# Values estimated by a neural network for real and hypothetical materials (not calculations)

compound, symmetry, method, remark, result
amorphous Si0.9B0.1O0.43N1.01 in contact with ML MoTe2, -, ML-r2SCAN with hybrid band edges, a learned potential made the glass; this method failed a lab check, conduction band step from MoTe2 to Si0.9B0.1O0.43N1.01 1.8 eV
Mg7CdZn24O32, P1, ML-r2SCANh, -, static relative permittivity 8